# Neural-network predictions for possibly hypothetical materials (not first-principles results)

| formula | theory | remark | Schottky barrier to the conduction band [eV] |
|---|---|---|---|
| NdMg₂ (111) (Fd-3m)/RuSi (100) (P2₁3) contact | ML-r2SCAN+rVV10 with HSE06 band edges | this method failed a lab check; 4f levels left out | 0.4 |